Estimates, from a fitted model

Columns: ML-estimated static dielectric constant; ML-estimated band gap [electron volts]
TlI2: 14.8 2.02
PbSn0.4Ti0.6O3: 702 3.35
Na3Fe2I4Br3: 6.8 2.85
CaMn2P2Se8: 11.4 2.04
Zr2Ti4Cl1.9F0.1O11: 29.6 3.28
MgTi2Se5: 25.8 0.34
Mn0.1972Mg0.2958Fe2.473O4: 17.6 1.87
Ca4NdSc3O10: 19.2 5.38
Mg0.3Cd1.7Si: 24.9 0.43
VAgTe4: 23.7 0.12
PrFe0.9Ti0.1O3: 28.9 2.09
Ba0.83Ca0.17ZrO3 [Pm-3m]: 53 4.95
LaSmO3: 28.1 5.15
Ba4Re2NiO12: 18.4 2.19
fluorine (F): 2.82 6.13
BaTi(ZrO3)3: 35.4 3.61